formula	space group	functional	result
Ra3CaO4	C2/m, no. 12	ML-r2SCAN and HSE06	ion-clamped dielectric constant 3.82
Tb2MnGe4O12	P-1, no. 2	ML-r2SCAN and HSE06	ion-clamped dielectric constant 3.27
Tl5Co3Rh2S10	I-42m, no. 121	ML-DFT (r2SCAN)	ion-clamped dielectric constant 13.8
Rb2CoCl4	P21	ML-r2SCAN+U+rVV10 and HSE06	ion-clamped dielectric constant 2.54
Cs4Rb2Li3Nb3S12	Fddd	ML-r2SCAN and r2SCAN+rVV10	ion-clamped dielectric constant 3.62
Pa2Sn4O9	Aea2, no. 41	ML-r2SCANh	ion-clamped dielectric constant 5.18
CsCuTiSeS2	Pnma, no. 62	ML-r2SCAN+rVV10 and PBEsol	ion-clamped dielectric constant 11.4
TlBiO3	R-3, no. 148	ML-hybrid DFT (HSE06)	ion-clamped dielectric constant 5.75
CsZnBP2O8	P-1	ML-hybrid DFT (HSE06)	ion-clamped dielectric constant 2.38
Cd2AlNbO6	P1, no. 1	ML-DFT (r2SCAN)	r2SCAN high-frequency relative permittivity 4.70
ZnPdTeO6	P4_2nm, no. 102	ML-hybrid DFT (HSE06)	ion-clamped dielectric constant 5.96
Ba2CoN2	I4/mmm	ML-hybrid DFT (HSE06)	ion-clamped dielectric constant 5.97